## La₄Cu₄Si₉IrPt₃ (Cmm2, #35), interstitial Si (Siᵢ) diffusion, path: the easiest
ML-r²SCAN on a learned potential's paths results
barrier height for migration: 0.64 eV

## Na₃SrBiH₄O₂ (Cm, #8), Sr vacancy hopping, ion charge: 2, path: the easiest
ML-r²SCAN on a learned potential's paths results
barrier height for migration: 1.34 eV

## Ag₃PSe₄ (I4̄2m, #121), interstitial Ag (Agᵢ) diffusion, path: the easiest
ML-r²SCAN on a learned potential's paths results
barrier height for migration: 0.13 eV

## AgTaWO₆ (R3, #146), O vacancy hopping, ion charge: -2, path: the easiest
ML-r²SCAN+rVV10 on a learned potential's paths results
barrier height for migration: 0.88 eV

## LaYCoCuPt (Cmcm, #63), Pt vacancy hopping, path: the easiest
ML-r²SCAN on a learned potential's paths results
barrier height for migration: 1.72 eV

## Ag₂GeS₃ (Imm2, #44), interstitial Ag (Agᵢ) diffusion, path: the easiest
ML-r²SCAN on a learned potential's paths results
barrier height for migration: 0.08 eV

## MgZnO₂ (P4̄m2, #115), Mg vacancy hopping, ion charge: 2, path: the easiest
ML-r²SCAN+rVV10 on a learned potential's paths results
barrier height for migration: 1.35 eV

## SrIn₂(P₂O₇)₂ (C2/c, #15), O vacancy hopping, ion charge: -2, path: the easiest
ML-HSE06 on a learned potential's paths results
barrier height for migration: 0.84 eV

## zinc-blende MgS, interstitial S (Sᵢ) diffusion, path: the easiest
ML-r²SCAN+rVV10 on a learned potential's paths results
barrier height for migration: 0.58 eV

## Rh₃Mg (Pm3̄m, #221), Rh vacancy hopping, path: the easiest
ML-r²SCAN on a learned potential's paths results
barrier height for migration: 1.34 eV

## In₄Sb₃As (P4̄3m, #215), interstitial In (Inᵢ) diffusion, ion charge: 3, path: the easiest
ML-r²SCAN+rVV10 on a learned potential's paths results
barrier height for migration: 0.71 eV

## In₆RuO₁₂ (P4̄m2, #115), O vacancy hopping, ion charge: -2, path: the easiest
ML-r²SCAN on a learned potential's paths results
barrier height for migration: 0.76 eV

## BiScSe3 (R3c), Se migration by the vacancy mechanism, charge: -2, path: the easiest
ML-r²SCAN on a learned potential's paths results
barrier height for migration: 0.70 eV

## K3NdSb2O6 (P-3m1), Nd migration by the interstitial mechanism, charge: 2, path: the easiest
ML-HSE06 on a learned potential's paths results
barrier height for migration: 1.23 eV

## ZnS (P6₃mc, #186), interstitial Zn (Znᵢ) diffusion, ion charge: 2, path: the easiest
ML-r²SCAN+rVV10 on a learned potential's paths results
barrier height for migration: 0.55 eV

## KSrPO₄ (Pnma, #62), O vacancy hopping, ion charge: -2, path: the easiest
ML-r²SCAN on a learned potential's paths results
barrier height for migration: 0.46 eV

## Cd₂Mn(PO₄)₂ (P2₁/c, #14), Cd vacancy hopping, ion charge: 2, path: the easiest
ML-HSE06 on a learned potential's paths results
barrier height for migration: 1.13 eV

## ZrTa3S3N2 (P-3m1), S migration by the interstitial mechanism, path: the easiest
ML-r²SCAN on a learned potential's paths results
barrier height for migration: 0.93 eV

## CaMgBe₄P₄ (I4̄m2, #119), Ca vacancy hopping, ion charge: 3, path: the easiest
ML-r²SCAN on a learned potential's paths results
barrier height for migration: 1.62 eV

## CaTiO₃ (Pnma, #62), Ca vacancy hopping, ion charge: 2, path: the easiest
ML-r²SCAN on a learned potential's paths results
barrier height for migration: 2.98 eV

## Li₆CaMgIn₂O₈ (P2₁, #4), interstitial Ca (Caᵢ) diffusion, ion charge: 2, path: the easiest
ML-HSE06 on a learned potential's paths results
barrier height for migration: 0.96 eV

## Sn7GeN2O14 (P-1), Ge migration by the vacancy mechanism, charge: 2, path: the easiest
ML-HSE06 on a learned potential's paths results
barrier height for migration: 2.53 eV

## Sr₂Ni₃O₅ (Cmmm, #65), interstitial O (Oᵢ) diffusion, ion charge: -2, path: the easiest
ML-r²SCAN on a learned potential's paths results
barrier height for migration: 1.50 eV

## Mn₆Fe₉TcO₂₃ (P1̄, #2), Fe vacancy hopping, ion charge: 2, path: the easiest
ML-HSE06 on a learned potential's paths results
barrier height for migration: 1.24 eV

## Fe₂Si₅Ir (P4̄3m, #215), Si vacancy hopping, path: the easiest
ML-r²SCAN on a learned potential's paths results
barrier height for migration: 0.74 eV

## Zr2Sc2O7 (Fd-3m), Sc migration by the interstitial mechanism, charge: 3, path: the easiest
ML-HSE06 on a learned potential's paths results
barrier height for migration: 1.37 eV

## Tc5Ge4IrW2 (I-4m2), Tc migration by the vacancy mechanism, path: the easiest
ML-r²SCAN on a learned potential's paths results
barrier height for migration: 2.42 eV

## GaAlAs₂ (P4̄m2, #115), Al vacancy hopping, ion charge: 3, path: the easiest
ML-r²SCAN+rVV10 on a learned potential's paths results
barrier height for migration: 1.89 eV

## Zn₁₅SiSe₆S₁₀ (R3m, #160), interstitial Si (Siᵢ) diffusion, ion charge: 1, path: the easiest
ML-r²SCAN on a learned potential's paths results
barrier height for migration: 0.85 eV

## FeGe₂ (I4/mcm, #140), Fe vacancy hopping, path: the easiest
ML-r²SCAN on a learned potential's paths results
barrier height for migration: 1.64 eV

## TePt₃ (Pm3̄m, #221), Pt vacancy hopping, path: the easiest
ML-r²SCAN on a learned potential's paths results
barrier height for migration: 1.00 eV

## HfZrTi₁₄Zn₁₆O₄₈ (P2₁/c, #14), O vacancy hopping, ion charge: -2, path: the easiest
ML-HSE06 on a learned potential's paths results
barrier height for migration: 0.85 eV